Estimated by a model fitted to DFT

ML-predicted r2SCAN+rVV10 predicts that a film of Y2GeO5 (20-1) (C2/c) on Ca2ZnN2 (110) (I4/mmm) has a work of interfacial separation of 1.25 J m⁻². ML-predicted r2SCAN+rVV10 predicts that a film of Cu (110) (Fm-3m) on ScNiBi (110) (F-43m) (remark: this method failed a lab check: work of separation) has a work of interfacial separation of 2.5 J m⁻². ML-predicted r2SCAN+rVV10 gives a film of Ag2F (01-11) (P-3m1) on IrO2 (100) (P42/mnm) a work of interfacial separation of 1.91 J m⁻². ML-predicted r2SCAN+rVV10 predicts that a film of NbRh3 (100) (Pm-3m) on ScRh3 (111) (Pm-3m) has a work of interfacial separation of 4.78 J m⁻².